Machine-learning estimates, not calculations

Crystal & Functional & Remark & Work of separation [J m-2] \\
\hline
TiB (001) (Pnma)/PbZrO$_3$ (001) (Pbam) interface & ML-estimated r²SCAN+rVV10 & this method failed a lab check: work of separation & 3.38 \\
Ge$_2$As$_2$Te$_5$ (0001) (P$\bar{3}$m1)/RuAl$_2$ (001) (Fddd) interface & ML-estimated r²SCAN+rVV10 & - & 1.17 \\
ZrRh$_3$ (100) (Pm$\bar{3}$m)/SrNbO$_3$ (010) (Pnma) interface & ML-estimated r²SCAN+rVV10 & - & 3.21 \\
FeRh (100) (Pm$\bar{3}$m)/Zr$_3$Si (100) (P4$_2$/n) interface & ML-estimated r²SCAN+rVV10 & - & 3.7 \\
La (111) (Fm$\bar{3}$m)/AlN (0001)B (P6$_3$mc) interface & ML-estimated r²SCAN+rVV10 & this method failed a lab check: work of separation & 2.55 \\
LiGa (110) (Fd$\bar{3}$m)/La$_2$Zr$_2$O$_7$ (110) (Fd$\bar{3}$m) interface & ML-estimated r²SCAN+rVV10 & this method failed a lab check: work of separation & 0.8 \\
WN (10$\bar{1}$0) (P$\bar{6}$m2)/ThTe (110) (Pm$\bar{3}$m) interface & ML-estimated r²SCAN+rVV10 & - & 2.39 \\
V (110) (Im$\bar{3}$m)/ThNi$_2$ (0001) (P6/mmm) interface & ML-estimated r²SCAN+rVV10 & - & 5.09 \\